# Predictions of a model fitted to DFT

Calculations on AgCuFe2Rb2Cs3Cl14 (No. 6) with ML-HSE yield an estimated band gap of 1.88 eV.
Calculations on thorium diselenide (No. 164) with ML-HSE yield an estimated band gap of 2.78 eV.
Calculations on PbIn8Cd3Mg3Se20 (No. 1) with ML-HSE yield an estimated band gap of 1.20 eV.
Calculations on SnTlCaNa (No. 216) with ML-HSE yield an estimated band gap of 0.29 eV.
Calculations on BaSrAsRh (Amm2) with ML-HSE yield an estimated band gap of 0.06 eV.
With ML-HSE, we obtain for Cr2MnSe3O14 (No. 224) an estimated band gap of 2.93 eV.
Calculations on TiLi6Na2Te6 (No. 8) with ML-HSE yield an estimated band gap of 1.71 eV.
With ML-GW (G0W0@r2SCAN), we obtain for AgRb5As2 (No. 194) an estimated band gap of 1.11 eV.
Calculations on Ti3La2Li2S10 (No. 139) with ML-HSE yield an estimated band gap of 0.64 eV.
With ML-HSE, we obtain for C26H34Br4Ir2 (No. 2) an estimated band gap of 3.32 eV.
With ML-HSE, we obtain for barium orthotellurate (No. 146) an estimated band gap of 4.82 eV.
With ML-HSE, we obtain for K4(SeMn)(CO3) (P3m1) an estimated band gap of 2.74 eV.